Approximate values from a learned model (not simulated directly).

Crystal; Method; Remark; Work of separation [J m⁻²]
anti-CdI2-structured Ta2C(01−12) covered by Pt(111); ML-r2SCAN+rVV10; this method failed a lab check; 4.9